# ML estimates for possibly hypothetical materials

ML-HSE06 with spin–orbit coupling run on In₀.₇₅Ga₀.₂₅P/Al₀.₆₈₇₅Ga₀.₃₁₂₅As₀.₉₃₇₅P₀.₀₆₂₅ interface, strained to GaAs (110) (remark: this method failed a lab check) finished: valence band offset of the first layer with respect to the second layer = 0.06 eV
ML-HSE06 with spin–orbit coupling run on In0.5Ga0.5As/In0.25Ga0.75As0.0625P0.9375 on Al0.5Ga0.5As(001) (remark: this method failed a lab check) finished: valence band offset of the first layer with respect to the second layer = 0.53 eV
ML-HSE06 with spin–orbit coupling run on In₀.₄₃₇₅Al₀.₄₃₇₅Ga₀.₁₂₅Sb/GaAs₀.₁₈₇₅Sb₀.₈₁₂₅ interface, strained to InP (110) (remark: this method failed a lab check) finished: valence band offset of the first layer with respect to the second layer = 0.15 eV
ML-HSE06 with spin–orbit coupling run on Hg₀.₆₂₅Cd₀.₃₇₅S/In₀.₂₅Al₀.₆₈₇₅Ga₀.₀₆₂₅As interface, strained to GaAs₀.₃₇₅Sb₀.₆₂₅ (001) (remark: this method failed a lab check) finished: valence band offset of the first layer with respect to the second layer = -0.55 eV
ML-HSE06 with spin–orbit coupling run on In₀.₁₈₇₅Al₀.₃₇₅Ga₀.₄₃₇₅Sb/In₀.₁₈₇₅Al₀.₈₁₂₅As₀.₁₂₅Sb₀.₈₇₅ interface, strained to GaSb (001) (remark: this method failed a lab check) finished: valence band offset of the first layer with respect to the second layer = 0.29 eV
ML-HSE06 with spin–orbit coupling run on In₀.₅₆₂₅Ga₀.₄₃₇₅As/In₀.₅₆₂₅Al₀.₀₆₂₅Ga₀.₃₇₅As₀.₅Sb₀.₅ interface, strained to GaAs₀.₃₁₂₅Sb₀.₆₈₇₅ (001) (remark: this method failed a lab check) finished: valence band offset of the first layer with respect to the second layer = -0.43 eV
ML-HSE06 with spin–orbit coupling run on In₀.₇₅Al₀.₂₅As/Zn₀.₂₅Mg₀.₇₅Se₀.₇₅Te₀.₂₅ interface, strained to InAs₀.₆₂₅Sb₀.₃₇₅ (001) (remark: this method failed a lab check) finished: valence band offset of the first layer with respect to the second layer = 0.90 eV
ML-HSE06 with spin–orbit coupling run on AlAs/In₀.₀₆₂₅Al₀.₄₃₇₅Ga₀.₅As₀.₈₁₂₅P₀.₁₈₇₅ interface, strained to GaAs (001) (remark: this method failed a lab check) finished: valence band offset of the first layer with respect to the second layer = -0.27 eV
ML-HSE06 with spin–orbit coupling run on Al₀.₁₂₅Ga₀.₈₇₅As/Al₀.₆₂₅Ga₀.₃₇₅As₀.₇₅Sb₀.₂₅ interface, strained to GaAs (001) (remark: this method failed a lab check) finished: valence band offset of the first layer with respect to the second layer = -0.17 eV
ML-HSE06 with spin–orbit coupling run on Hg₀.₆₈₇₅Cd₀.₃₁₂₅S/InAs₀.₂₅P₀.₇₅ interface, strained to GaP₀.₃₁₂₅Sb₀.₆₈₇₅ (001) (remark: this method failed a lab check) finished: valence band offset of the first layer with respect to the second layer = -0.40 eV
ML-HSE06 with spin–orbit coupling run on CdS/In₀.₄₃₇₅Ga₀.₅₆₂₅As₀.₁₂₅Sb₀.₈₇₅ interface, strained to InAs (001) (remark: this method failed a lab check) finished: valence band offset of the first layer with respect to the second layer = -1.85 eV
ML-HSE06 with spin–orbit coupling run on In0.1875Al0.8125As0.625Sb0.375/In0.1875Ga0.8125As on GaP(001) (remark: this method failed a lab check) finished: valence band offset of the first layer with respect to the second layer = 0.23 eV
ML-HSE06 with spin–orbit coupling run on GaAs₀.₀₆₂₅Sb₀.₉₃₇₅/Al₀.₅Ga₀.₅As₀.₂₅Sb₀.₇₅ interface, strained to In₀.₂₅Al₀.₇₅Sb (001) (remark: this method failed a lab check) finished: valence band offset of the first layer with respect to the second layer = 0.25 eV
ML-HSE06 with spin–orbit coupling run on In0.125Al0.5Ga0.375As/Ge on GaP(110) (remark: this method failed a lab check) finished: valence band offset of the first layer with respect to the second layer = -0.82 eV
ML-HSE06 with spin–orbit coupling run on In0.3125Ga0.6875As0.25P0.75/AlP on GaAs(001) (remark: this method failed a lab check) finished: valence band offset of the first layer with respect to the second layer = 0.59 eV
ML-HSE06 with spin–orbit coupling run on AlP/Zn₀.₄₃₇₅Cd₀.₃₁₂₅Mg₀.₂₅S₀.₁₈₇₅Se₀.₈₁₂₅ interface, strained to GaAs (001) (remark: this method failed a lab check) finished: valence band offset of the first layer with respect to the second layer = 0.29 eV
ML-HSE06 with spin–orbit coupling run on Ge/AlAs₀.₈₁₂₅Sb₀.₁₈₇₅ interface, strained to Zn₀.₈₇₅Cd₀.₁₂₅Se (001) (remark: this method failed a lab check) finished: valence band offset of the first layer with respect to the second layer = 0.88 eV
ML-HSE06 with spin–orbit coupling run on Cd₀.₅₆₂₅Mg₀.₄₃₇₅S₀.₃₇₅Se₀.₆₂₅/AlAs interface, strained to In₀.₅Al₀.₅As (110) (remark: this method failed a lab check) finished: valence band offset of the first layer with respect to the second layer = -1.13 eV
ML-HSE06 with spin–orbit coupling run on Al₀.₂₅Ga₀.₇₅As₀.₀₆₂₅Sb₀.₉₃₇₅/In₀.₉₃₇₅Al₀.₀₆₂₅As₀.₂₅P₀.₇₅ interface, strained to InAs (001) (remark: this method failed a lab check) finished: valence band offset of the first layer with respect to the second layer = 0.66 eV
ML-HSE06 with spin–orbit coupling run on In₀.₆₂₅Al₀.₁₈₇₅Ga₀.₁₈₇₅As/Hg₀.₁₈₇₅Cd₀.₈₁₂₅S interface, strained to GaAs (110) (remark: this method failed a lab check) finished: valence band offset of the first layer with respect to the second layer = 1.25 eV
ML-HSE06 with spin–orbit coupling run on In₀.₂₅Ga₀.₇₅P/Si₀.₇₅Ge₀.₁₂₅Sn₀.₁₂₅ interface, strained to GaAs (110) (remark: this method failed a lab check) finished: valence band offset of the first layer with respect to the second layer = -0.56 eV
ML-HSE06 with spin–orbit coupling run on Al0.1875Ga0.8125Sb/Al0.8125Ga0.1875Sb on GaSb(001) (remark: this method failed a lab check) finished: valence band offset of the first layer with respect to the second layer = 0.28 eV
ML-HSE06 with spin–orbit coupling run on In0.5625Al0.1875Ga0.25As0.625P0.375/AlP on AlAs0.5625Sb0.4375(001) (remark: this method failed a lab check) finished: valence band offset of the first layer with respect to the second layer = 0.39 eV
ML-HSE06 with spin–orbit coupling run on Ge/In0.0625Al0.9375As0.625P0.375 on In0.125Ga0.875P(110) (remark: this method failed a lab check) finished: valence band offset of the first layer with respect to the second layer = 1.41 eV